Crystal & Symmetry & Functional & Density [g/cm^3] \\
\hline
monoclinic Np₂YO₇ & P2/c & ML-r2SCAN meta-GGA & 8.3 \\
tetragonal Sn₃AsS₂ & I4/mmm & ML-r2SCAN meta-GGA & 5.6 \\
orthorhombic Hg₂AsBr & Pmma & ML-r2SCAN+rVV10 & 7.8 \\
Na12Zr3Nb3O2 & Cm & ML-r2SCAN meta-GGA & 2.9 \\